According to ML-r2SCAN+U, GdCrUO$_{6}$ in P$\bar{3}$1c has a vibrational free energy (100 K) of 61.0 meV/atom. According to ML-r²SCAN, ZnSiO$_{3}$ (zinc metasilicate) in R$\bar{3}$ has a vibrational free energy (100 K) of 85.4 meV/atom. At the ML-r2SCAN+U level, rhombohedral lithium iron(III) phosphate shows a vibrational free energy (100 K) of 89.1 meV/atom. At the ML-r2SCAN+U+rVV10 level, K3CoCl5 in C2/c shows a vibrational free energy (100 K) of 19.1 meV/atom. According to ML-r2SCAN+rVV10, BaLaLiTe$_{2}$S in Cmcm has a vibrational free energy (100 K) of 19.3 meV/atom. At the ML-r2SCAN+U level, Y$_{2}$TiH$_{5}$ in Pnma shows a vibrational free energy (100 K) of 128.3 meV/atom. According to ML-r²SCAN, LaRh in Cmcm has a vibrational free energy (100 K) of 6.6 meV/atom. At the ML-r²SCAN level, Na4LiReO6 in C2/m shows a vibrational free energy (100 K) of 61.4 meV/atom. According to ML-r2SCAN+rVV10, BaSb$_{2}$S$_{4}$ in Pmna has a vibrational free energy (100 K) of 24.1 meV/atom. According to ML-r²SCAN, Zr$_{5}$Si$_{3}$ in P6$_{3}$/mcm has a vibrational free energy (100 K) of 37.5 meV/atom. At the ML-r²SCAN level, K$_{2}$CS$_{3}$ in C2/c shows a vibrational free energy (100 K) of 40.9 meV/atom. According to ML-r2SCAN+U, YFe2BrO4 in P212121 has a vibrational free energy (100 K) of 54.9 meV/atom. At the ML-r²SCAN level, Li$_{2}$BaBr$_{4}$ in Pnma shows a vibrational free energy (100 K) of 15.8 meV/atom. According to ML-r2SCAN+rVV10, PbSb$_{2}$Te$_{4}$ in R$\bar{3}$m has a vibrational free energy (100 K) of 4.3 meV/atom. At the ML-r2SCAN+rVV10 level, CsAl$_{3}$Tl$_{2}$Se$_{4}$Br$_{6}$ in P2 shows a vibrational free energy (100 K) of 14.9 meV/atom. According to ML-r2SCAN+U, Cs$_{2}$S$_{2}$O$_{8}$ (cesium persulfate) in P2$_{1}$/c has a vibrational free energy (100 K) of 76.4 meV/atom. At the ML-r²SCAN level, BiMnS$_{2}$Cl in Pnma shows a vibrational free energy (100 K) of 24.4 meV/atom. At the ML-r²SCAN level, PbSbO$_{2}$F in P2$_{1}$/m shows a vibrational free energy (100 K) of 40.6 meV/atom. At the ML-r²SCAN level, CaSnO$_{3}$ (calcium stannate) in Pm$\bar{3}$m shows a vibrational free energy (100 K) of 57.3 meV/atom. According to ML-r2SCAN+rVV10, K$_{2}$MnRh$_{2}$S$_{6}$ in C2/m has a vibrational free energy (100 K) of 37.2 meV/atom. According to ML-r2SCAN+rVV10, ScPSe$_{2}$S$_{2}$ in P$\bar{1}$ has a vibrational free energy (100 K) of 38.6 meV/atom. According to ML-r²SCAN, Li2Te in P21/c has a vibrational free energy (100 K) of 34.4 meV/atom. According to ML-r²SCAN, Ba$_{4}$GaRe$_{2}$O$_{12}$ in R$\bar{3}$m has a vibrational free energy (100 K) of 54.0 meV/atom. According to ML-r2SCAN+rVV10, Ba2SiS4 in Pnma has a vibrational free energy (100 K) of 32.6 meV/atom. According to ML-r²SCAN, Ba$_{2}$GaNbO$_{6}$ in P$\bar{4}$3m has a vibrational free energy (100 K) of 55.8 meV/atom. At the ML-r²SCAN level, SrAl in Pm-3m shows a vibrational free energy (100 K) of 17.7 meV/atom. According to ML-r²SCAN, Ag$_{2}$ZnSnSeS$_{3}$ in P1 has a vibrational free energy (100 K) of 22.7 meV/atom. According to ML-r²SCAN, BaK$_{2}$P$_{2}$ in Cm has a vibrational free energy (100 K) of 19.5 meV/atom. At the ML-r²SCAN level, Fe$_{2}$Si (diiron silicide) in Pnma shows a vibrational free energy (100 K) of 44.8 meV/atom. According to ML-r²SCAN, Ga$_{2}$TiO$_{5}$ in Cmcm has a vibrational free energy (100 K) of 70.1 meV/atom. At the ML-r2SCAN+U level, Ba2YFeTe5 in P21/c shows a vibrational free energy (100 K) of 8.8 meV/atom. According to ML-r²SCAN, VIrAs in Pnma has a vibrational free energy (100 K) of 30.9 meV/atom.